Please note that all values here are machine-learned estimates of the indicated method's results, not actual calculations or measurements. Some random noise has been added.

Based on surrogate r2SCAN+rVV10, the relaxed separation energy per unit area for the TiN(001)/Si2N2O(110) (sinoite structure) junction incorporating 0.32 ML of S (remark: this method failed its lab check) is estimated at 0.68 J/m2.
In surrogate r2SCAN, the relaxed film-substrate work of separation associated with Ag(111) on β-YF3-type YF3(001) with O at 13.8 atoms per nm² where the two meet (remark: not checked against measurements) is 0.47 J/m2.
Turning to Ba(110) bonded to β-NaFeO2-type MgSiN2(100) with P at 13.5 atoms per nm² in between (remark: not checked against measurements), the surrogate r2SCAN film-substrate work of separation (including relaxation, with the impurity remaining on the surface where it is more stable) amounts to about 1.2 J/m².
Our surrogate r2SCAN+rVV10 estimate of the relaxed separation work (lower of the values for leaving the impurity on the film or on the substrate) for Sr(111) deposited over a sheet density of 4.3e14 O atoms per cm² on TiAl-ended antiperovskite-type Ti3AlC(001) (remark: this method has passed no lab check, and failed one on pairs that react) is 1.3 J/m².
